1. tetragonal BaTiO$_3$ (100) with a CuInSe$_2$ (101) overlayer: ML-r2SCAN+rVV10 with HSE06 band edges valence offset (film less substrate) 2.2 eV
2. As$_2$Te$_3$ (100) with a ZrSe$_3$ (001) overlayer: ML-r2SCAN+rVV10 with HSE06 band edges valence offset (film less substrate) -0.7 eV
3. tetragonal BaTiO$_3$ (100) with a Ba$_2$BiSbO$_6$ (11$\bar{2}$0) overlayer: ML-r2SCAN+rVV10 with HSE06 band edges valence offset (film less substrate) 1.3 eV
4. C2/m SrBi2O4(100) on P-3m1 CaCd2As2(0001): ML-r2SCAN+rVV10 with HSE06 band edges valence offset (film less substrate) -2.4 eV
5. cubic C (110) with an Ag$_3$PO$_4$ (110) overlayer: ML-r2SCAN+rVV10 with HSE06 band edges valence offset (film less substrate) 0.4 eV
6. AgTaF$_6$ (102) with a NdNbO$_4$ (22$\bar{1}$) overlayer: ML-r2SCAN+rVV10 with HSE06 band edges (remark: 4f levels left out) valence offset (film less substrate) 0.0 eV
7. P4/nmm BiOBr(001) on F-43m CuI(100): ML-r2SCAN+rVV10 with HSE06 band edges valence offset (film less substrate) -2.6 eV
8. Mg$_2$Ge (110) with a GeS (001) overlayer: ML-r2SCAN+rVV10 with HSE06 band edges valence offset (film less substrate) -0.7 eV
9. Sr$_2$Si (001) with a BaCu$_2$O$_2$ (100) overlayer: ML-r2SCAN+rVV10 with HSE06 band edges valence offset (film less substrate) -2.0 eV
10. CdSnAs$_2$ (110) with a HoAuSn (110) overlayer: ML-r2SCAN+rVV10 with HSE06 band edges (remark: 4f levels left out) valence offset (film less substrate) 0.8 eV
11. P43212 ZnP2(001) on P63mc ZnO(0001)A: ML-r2SCAN+rVV10 with HSE06 band edges valence offset (film less substrate) 1.5 eV
12. cubic NiF$_2$ (111) with a K$_2$O (111) overlayer, lattice match 2: ML-r2SCAN+rVV10 with HSE06 band edges valence offset (film less substrate) 4.0 eV